Machine-learning estimates, not calculations

{"compound": "P63/mmc Ru(10-10) on P4mm BaTiO3(110)", "method": "ML-estimated r²SCAN+rVV10", "remark": "this method failed a lab check: work of separation", "work of separation W_sep [J m⁻²]": 1.67}
{"compound": "film of W2C(010) [Pbcn] on Ge2ON2(010) [Cmc2_1]", "method": "ML-estimated r²SCAN+rVV10", "remark": "this method failed a lab check: work of separation", "work of separation W_sep [J m⁻²]": 3.63}
{"compound": "I-4 Ni3P(100) on Fm-3m SrS(100)", "method": "ML-estimated r²SCAN+rVV10", "remark": "this method failed a lab check: work of separation", "work of separation W_sep [J m⁻²]": 1.38}
{"compound": "Ta(110) on RuB2(210) (ruthenium diboride structure)", "method": "ML-estimated r²SCAN+rVV10", "remark": "this method has passed no lab check, and failed one on pairs that react", "work of separation W_sep [J m⁻²]": 5.04}